Neural-network predictions for possibly hypothetical materials:

ML-r²SCAN run on rhombohedral CsUO2(ClO3)3 (#167) finished: hole mass = 25.4 m_e
ML-r²SCAN run on monoclinic AcTh2BO7 (#14) finished: hole mass = 3.4 m_e
ML-r2SCAN+rVV10 run on Cs2NaAlSb2 (Ibam) finished: hole mass = 1.10 m_e
ML-r2SCAN+rVV10 run on monoclinic FrRb2Ag3As2 (#13) finished: hole mass = 1.41 m_e
ML-r²SCAN run on tetragonal AlZnIn5SiN8 (#136) finished: hole mass = 1.31 m_e
ML-r2SCAN+rVV10 run on monoclinic K3Ti2S11 (#15) finished: hole mass = 4.5 m_e
ML-r2SCAN+U run on CsYF4 (P4/mbm) finished: hole mass = 5.8 m_e
ML-r2SCAN+rVV10 run on monoclinic K2Na10Br9F3 (#12) finished: hole mass = 3.7 m_e
ML-r2SCAN+rVV10 run on monoclinic C4F10Ti10O8P2Zn3 (#15) finished: hole mass = 7.1 m_e
ML-r²SCAN run on rhombohedral Nb3O2Cl5 (#155) finished: hole mass = 5.9 m_e
ML-r2SCAN+rVV10 run on monoclinic YMoSe3 (#12) finished: hole mass = 1.59 m_e
ML-r2SCAN+U run on triclinic CaMgMnCrSnF13 (#2) finished: hole mass = 22.5 m_e